Approximate values from a learned model (not simulated directly)

Calculations on an a-Ta0.7B0.3O2.2/InAlAs2 stack with ML-r²SCAN with hybrid band edges (remark: a learned potential made the glass; this method failed a lab check) yield a conduction band offset (insulator relative to the semiconductor) of 0.99 eV. Calculations on an a-Dy0.6Ga0.4O1.5/Si3Ge stack with ML-r²SCAN with hybrid band edges (remark: a learned potential made the glass; this method failed a lab check; 4f levels left out) yield a conduction band offset (insulator relative to the semiconductor) of 1.24 eV. Calculations on an a-DyTbO3/InGaP2 stack with ML-r²SCAN with hybrid band edges (remark: a learned potential made the glass; this method failed a lab check; 4f levels left out) yield a conduction band offset (insulator relative to the semiconductor) of 1.56 eV. Calculations on an a-Zr0.8Hf0.2O1.22N0.52/MoTe2 monolayer stack with ML-r²SCAN with hybrid band edges (remark: a learned potential made the glass; this method failed a lab check) yield a conduction band offset (insulator relative to the semiconductor) of 1.08 eV. With ML-r²SCAN with hybrid band edges, we obtain for amorphous Ti0.6Ho0.4O1.8 on 4H-SiC (remark: a learned potential made the glass; this method failed a lab check; 4f levels left out) a conduction band offset (insulator relative to the semiconductor) of -0.27 eV. Calculations on amorphous In1O0.91N0.39 on GaN with ML-r²SCAN with hybrid band edges (remark: a learned potential made the glass; this method failed a lab check) yield a conduction band offset (insulator relative to the semiconductor) of -1.54 eV. With ML-r²SCAN with hybrid band edges, we obtain for an a-Al0.5Ca0.5O0.76N0.33/GaN stack (remark: a learned potential made the glass; this method failed a lab check) a conduction band offset (insulator relative to the semiconductor) of 1.25 eV. With ML-r²SCAN with hybrid band edges, we obtain for amorphous Zr0.6Ga0.4O1.8 on monolayer MoS2 (remark: a learned potential made the glass; this method failed a lab check) a conduction band offset (insulator relative to the semiconductor) of 1.68 eV.